Machine-learning estimates, not calculations

Task: estimate the surrogate hybrid DFT (HSE06) result for Si_i migration in zinc-blende BAs (2- charge state).
Answer: migration barrier 1.58 eV

Q: What does surrogate hybrid DFT (HSE06) give for interstitial C next to interstitial vanadium (V, which isn't a vacancy) in diamond cubic Si in Fd-3m (remark: shallow levels aren't counted)?
A: The transition level above valence band (+1/0) is 0.77 eV.